Surrogate-model predictions

With ML-predicted r2SCAN+rVV10, we obtain for Rh (001) in contact with LaInO3 (001) (remark: this method failed a lab check: a work of adhesion's change between two substrates) a work of separation of 2.2 J/m².
With ML-predicted r2SCAN+rVV10, we obtain for F-43m HfPdSn(100) on P4/nmm PbClF(001) a work of separation of 0.8 J/m².
Calculations on a film of Mo3Si (100) on RuGa2 (111) with ML-predicted r2SCAN+rVV10 (remark: this method failed a lab check: work of separation) yield a work of separation of 3.6 J/m².
Calculations on a film of YPt3 (100) on RbLaSe2 (10-14) with ML-predicted r2SCAN+rVV10 (remark: this method failed a lab check: work of separation) yield a work of separation of 1.4 J/m².